A fitted model's guesses for known or invented materials (not calculations)

We ran ML-r²SCAN with hybrid band edges on amorphous Hf0.5Zr0.5O1.71N0.19 on 4H-SiC (remark: a learned potential made the glass; this method failed a lab check) and found that its conduction band offset (Hf0.5Zr0.5O1.71N0.19 relative to 4H-SiC) is 0.29 eV.
We ran ML-r²SCAN with hybrid band edges on an a-Ba0.6Ta0.4O1.6/4H-SiC stack (remark: a learned potential made the glass; this method failed a lab check) and found that its conduction band offset (Ba0.6Ta0.4O1.6 relative to 4H-SiC) is 0.21 eV.
We ran ML-r²SCAN with hybrid band edges on an a-Ca0.8Nb0.2O1.11N0.12/GaAs stack (remark: a learned potential made the glass; this method failed a lab check) and found that its conduction band offset (Ca0.8Nb0.2O1.11N0.12 relative to GaAs) is 1.46 eV.
When amorphous In2O3 on InGaAs2 is calculated with ML-r²SCAN with hybrid band edges (remark: a learned potential made the glass; this method failed a lab check), the conduction band offset (In2O3 relative to InGaAs2) is -0.59 eV.